Estimates from a network trained on simulations for known or invented materials

Q: What does ML-r²SCAN+U give for chromium titanium tantalum telluride (CrTiTaTe6) (Pbca)?
A: The shear elastic modulus is 16.9 GPa.